| Formula | Symmetry | Theory | Remark | Result |
|---|---|---|---|---|
| AlHg$_2$CuTe$_4$ | I$\bar{4}$ | ML-r²SCAN shifted to the HSE06 gap | - | n(0) 3.18 |
| Li$_4$Cu$_4$Sr$_3$ | Immm | ML-r2SCAN | - | colour parameter L* 86.2 |
| (110) IrCoCa$_3$O$_6$ surface | C2/c | ML-r²SCAN+U | - | direction-averaged surface stress (tensile positive) 0.65 N/m |
| Ag5Bi3 | Cmmm | ML-r2SCAN | - | electronic density of states at the Fermi level N(E$_F$) 0.336 per eV per atom |
| RhRu$_2$SnZn$_2$Sc$_3$ | Cmcm | ML-r2SCAN | - | interband imaginary permittivity ε″ at 1.25 eV 28.3 |
| RuCoZrHfY$_7$ | Pm | ML-r2SCAN | - | volume 26.6 Å^3/atom |
| TcCu$_{30}$Fe$_{15}$Al$_{12}$Ta$_2$ | P4/m | ML-r2SCAN | - | absolute value of the spin polarization at E$_F$ 1.3 % |
| tetragonal Hf$_2$Ge (211)/orthorhombic bismuth metasilicate (100) interface | - | ML-r²SCAN+rVV10 with HSE06 band edges | this method failed a lab check | Schottky barrier Φ$_p$ 2.75 eV |
| As$_4$Pd$_4$Ru$_2$Rh | Cm | ML-r2SCAN | - | elastic stiffness C44 55.8 GPa |
| InNi$_2$V$_2$Sb | Pm | ML-r²SCAN + SOC | - | conduction-electron spin splitting 0.3 meV |
| P6/mmm HfB2(10-11) on P-4m2 InGaAs2(100) [zincblende (110)] | - | ML-r²SCAN+rVV10 | - | interface dipole 0.03 eV |
| SrTe2 | I4/mcm | ML-r²SCAN+rVV10 | - | CB1–CB2 separation 0.41 eV |